Machine-learning estimates, not calculations

Task: estimate the ML-estimated HSE06 result for the Ge_Ga-Nb_Ga pair in zinc-blende GaP (remark: shallow levels aren't counted).
Answer: +2/+1 thermodynamic level (from VBM) 0.75 eV